Estimated by a model fitted to DFT

With ML-predicted hybrid DFT (HSE06), we obtain for a Fe-for-Al substitution next to a Zn-for-Al substitution in α-alumina (remark: shallow levels aren't counted) a (3-/2-) triple acceptor level below the conduction band of 0.18 eV.

With ML-predicted hybrid DFT (HSE06), we obtain for a Sr-for-Si substitution next to a Ti-for-Si substitution in sinoite (disilicon dinitride oxide) (remark: shallow levels aren't counted) a (2-/1-) double acceptor level below the conduction band of 3.99 eV.

Calculations on a Si-on-C antisite next to the Ni interstitial in 4H-silicon carbide (space group P63mc) with estimated hybrid DFT (HSE06) (remark: shallow levels aren't counted) yield a (1+/2+) double donor level below the conduction band of 2.49 eV.

Calculations on a Si-for-O substitution next to a Sr-for-Zn substitution in monoclinic IGZO (space group P2/m) (an ordered alloy) with ML-estimated hybrid DFT (HSE06) (remark: shallow levels aren't counted) yield a (1+/2+) double donor level below the conduction band of 0.97 eV.